Properties predicted by machine learning

ML-r2SCAN+rVV10 run on NiO (100)/RhTe (10-10) (remark: this method failed a lab check) finished: work of separation W_sep = 0.70 J m⁻²
ML-r2SCAN+rVV10 run on P4/nmm HfSiS(001) on Pnma CaSnO3(010) (remark: this method failed a lab check) finished: work of separation W_sep = 0.76 J m⁻²
ML-r2SCAN+rVV10 run on ZrSe3 (001)/VH2 (111), fit 2 (remark: this method failed a lab check) finished: work of separation W_sep = 0.65 J m⁻²
ML-r2SCAN+rVV10 run on Fm-3m Rb2PbCl6(111) on P63/mmc TaS2(0001) (remark: this method failed a lab check) finished: work of separation W_sep = 0.24 J m⁻²